At the ML-DFT-r2SCAN level, AsF6OSV (space group P-1) shows an E_g (r2SCAN, no SOC) of 2.14 eV.

At the ML-DFT-r2SCAN level, SnTi2O6 (space group P1) shows an E_g (r2SCAN, no SOC) of 2.82 eV.

According to ML-DFT-r2SCAN, Ag2S3Te (space group Cc) has an E_g (r2SCAN, no SOC) of 1.55 eV.

At the ML-DFT-r2SCAN level, CsGaMo2O8 (space group P-3m1) shows an E_g (r2SCAN, no SOC) of 4.52 eV.

According to ML-DFT-r2SCAN, CaF10Te2 (space group C2/c) has an E_g (r2SCAN, no SOC) of 5.70 eV.

At the ML-DFT-r2SCAN level, C12H12HgBr2N2 (space group P-1) shows an E_g (r2SCAN, no SOC) of 2.85 eV.

According to ML-DFT-r2SCAN, Ge12H12CdI2N2 (space group P-1) has an E_g (r2SCAN, no SOC) of 1.61 eV.

According to ML-DFT-r2SCAN, Mo6O24Rb8Zr (space group C2/m) has an E_g (r2SCAN, no SOC) of 4.45 eV.